Rough figures, taken from calculations and perturbed at random

crystal & case & theory & remark & result \\
\hline
ferroelectric orthorhombic HfO$_{2}$ & F-vacancy pair (F$_{\mathrm{O}}$–V$_{\mathrm{Hf}}$) & approximate HSE & F_O–v_Hf can rearrange into a lower defect & charge-state transition level (3-/1-) referenced to the VBM 1.83 eV \\
α-Al$_{2}$O$_{3}$ & Mg-Ti pair (Mg$_{\mathrm{Al}}$–Ti$_{\mathrm{Al}}$) & approximate HSE & - & association energy (energy cost of separating the pair) for Mg$_{\mathrm{Al}}$′ + Ti$_{\mathrm{Al}}^{×}$ → (Mg$_{\mathrm{Al}}$-Ti$_{\mathrm{Al}}$)′ 0.36 eV \\